{"compound": "amorphous In2O3–ZnO–SnO2–SiO2 (44.9 mol% In2O3, 26.1 mol% ZnO, 23.2 mol% SnO2, 5.8 mol% SiO2)", "method": "ML-r²SCAN+rVV10", "remark": "a learned potential made the glass", "Young's modulus E [GPa]": 108}